Machine-learning estimates, not calculations

formula & functional & remark & work of separation W_sep [J/m^2] \\
\hline
cubic Laves phase PrPt₂(100) on a rock-salt HgPo(100) substrate & ML-estimated r2SCAN+rVV10 & - & 2.02 \\
cubic Pd₃Sn(110) on an orthorhombic CaZrO₃(010) substrate & ML-estimated r2SCAN+rVV10 & this method failed a lab check: work of separation & 1.37 \\
wurtzite CuI(10-10) on a β-PbF₂(111) substrate & ML-estimated r2SCAN+rVV10 & - & 0.38 \\
L21 Co₂FeAl(111) on a cubic LuMg(111) substrate & ML-estimated r2SCAN+rVV10 & - & 3.68 \\